PuNF4 (I4/m) by ML-hybrid DFT (HSE06) -> estimated electronic band gap 3.64 eV
Ga2AgNaO4 (I-4) by ML-GW (G0W0@r2SCAN) -> estimated electronic band gap 2.91 eV